formula & space group & case & functional & remark & result \\
\hline
tetragonal NbVO$_4$ & I4$_1$md & paired Nb-on-V and V-on-Nb antisites, charge: 0 & ML-r²SCAN+U & - & energy to exchange two nearby atoms 0.09 eV \\
CdGeAs2 & I-42d & Te on Ge's site & ML-r²SCAN+rVV10 with HSE06 band edges & further charges may be stable & transition level above valence band (0/-1) 0.89 eV \\
Al-ended LiAlO$_2$(101)/W(110) interface & - & - & ML-r²SCAN+rVV10 with HSE06 band edges & - & electron barrier 2.88 eV \\
cubic ordered Ga$_{0.25}$In$_{0.75}$P & P$\bar{4}$3m & $\mathrm{P_{Ga}}$ defect & ML-r²SCAN with HSE06 band edges & further charges may be stable & transition level above valence band (+1/0) 1.11 eV \\
Ta$_2$O$_5$(100)/Zn(0001) interface & - & - & ML-r²SCAN+rVV10 & this method failed a lab check & work of separation 0.50 J/m² \\
melt-quenched amorphous Si$_{26}$As$_{19}$Te$_{22}$Se$_{33}$ (at.%) & - & - & ML-r²SCAN+D3 & a learned potential made the glass & predicted gap without tail states 1.68 eV \\
Y3BiO7 & P-1 & Fe on Bi's site & ML-DFT-HSE06 & further charges may be stable & transition level above valence band (0/-1) 0.86 eV \\
cubic MgMoO$_3$ & Pm$\bar{3}$m & (100) surface plane & ML-RPBE & - & adsorption energy of H by RPBE -0.29 eV \\